Neural-network predictions for possibly hypothetical materials.

[ML-r2SCAN with HSE06's shift] 50.4Al2O3·25.6SiO2·24.1HfO2 glass (remark: a learned potential made the glass; this method failed a lab check): estimated Tauc gap = 6.06 eV
[ML-r2SCAN with HSE06's shift] 67.4TiO2·14.3La2O3·18.3ZnO glass (remark: a learned potential made the glass; this method failed a lab check): estimated Tauc gap = 4.28 eV